Machine-learning estimates, not calculations

With ML-predicted HSE06, we obtain for Fe on Hf's site next to interstitial Cu in baddeleyite-type HfO2 a binding energy evaluated at the conduction band's bottom of 0.23 eV.
With surrogate HSE06, we obtain for the Cu_C-Ta_Si pair in 3C-SiC in F-43m a binding energy (positive if they attract) (Cu_C(+1) + Ta_Si(+1) → Cu_C–Ta_Si(+2)) of 0.29 eV.
With ML-predicted HSE06, we obtain for C on N's site next to Ca on Ga's site in wurtzite GaN in P63mc a binding energy, neutral complex from neutral partners of 0.76 eV.